Learned estimates of DFT results for possibly hypothetical materials (not first-principles results).

We ran ML-r²SCAN on the (111) facet of BaPdRhNaIn (P4/nmm) and found that its work function Φ is 2.67 eV.